Estimates for ideal, clean interfaces

TaN(10-11) [P-62m] on top of Mg3P2O8(011) [P21/c] | ML-r2SCAN+rVV10 (remark: this method failed a lab check: work of separation) | work of separation: 1.25 J m⁻²
P42/mnm IrO2(100) on P63/mmc Hf(0001) | ML-r2SCAN+rVV10 | work of separation: 6.53 J m⁻²
TiRe(110) [Pm-3m] on top of CrO2(110) [P42/mnm] | ML-r2SCAN+rVV10 | work of separation: 4.26 J m⁻²
Sn(101) [I41/amd] on top of TaS3(10-1) [P21/m] | ML-r2SCAN+rVV10 | work of separation: 0.4 J m⁻²
MgTiO3(10−14) with a Cu(001) overlayer | ML-r2SCAN+rVV10 (remark: this method failed a lab check: a work of adhesion's change between two substrates) | work of separation: 1.03 J m⁻²
P4/nmm LaCuOSe(100) on P-4m2 AlGaAs2(100) [zincblende (110)] | ML-r2SCAN+rVV10 | work of separation: 0.68 J m⁻²
TaB(001) [Cmcm] on top of IrO2(100) [P42/mnm] | ML-r2SCAN+rVV10 | work of separation: 4.91 J m⁻²
Rh(111) [Fm-3m] on top of Bi(01-12) [R-3m] | ML-r2SCAN+rVV10 | work of separation: 2.73 J m⁻²
Al(110) [Fm-3m] on top of Nb3S4(10-10) [P63/m] | ML-r2SCAN+rVV10 | work of separation: 1.6 J m⁻²
TbMg(110) [Pm-3m] on top of CaZnF4(001) [I41/a] | ML-r2SCAN+rVV10 (remark: this method failed a lab check: work of separation) | work of separation: 2.16 J m⁻²
Hf2Si(001) [I4/mcm] on top of NbAs(101) [I41md] | ML-r2SCAN+rVV10 | work of separation: 3.79 J m⁻²
Ti2O3(11-20) [R-3c] on top of NbN(10-10) [P-6m2] | ML-r2SCAN+rVV10 | work of separation: 2.47 J m⁻²